# Machine-learning estimates for real and hypothetical materials (not first-principles results)

C<sub>12</sub>H<sub>14</sub>MoO<sub>3</sub>Si [P-1, No. 2] by ML-r2SCAN+rVV10 -> CBM effective mass 11.5 m_e
As<sub>2</sub>S<sub>3</sub> [R-3m, No. 166], arsenic-on-sulfur antisite defect by ML-DD-RSH-CAM (remark: further charges may be stable) -> (0/1-) level relative to the valence band maximum 0.26 eV
junction between In<sub>0.0625</sub>Al<sub>0.9375</sub>As<sub>0.4375</sub>Sb<sub>0.5625</sub> and In<sub>0.3125</sub>Ga<sub>0.6875</sub>As grown on GaAs(001) by ML-HSE06 + spin-orbit coupling (remark: this method failed a lab check) -> E<sub>c</sub>(In<sub>0.3125</sub>Ga<sub>0.6875</sub>As) - E<sub>c</sub>(In<sub>0.0625</sub>Al<sub>0.9375</sub>As<sub>0.4375</sub>Sb<sub>0.5625</sub>) -0.33 eV
Ti<sub>8</sub>Mn<sub>3</sub>Pd<sub>18</sub>Rh<sub>3</sub> [P-31m, No. 162] by ML-DFT (r2SCAN) -> predicted band gap 0.00 eV